Learned estimates of DFT results for materials that may not exist (not first-principles results)

La3Ge10Pt10Rh2 (Pbam) by ML-r²SCAN -> real part of the relative permittivity at 633 nm 3.7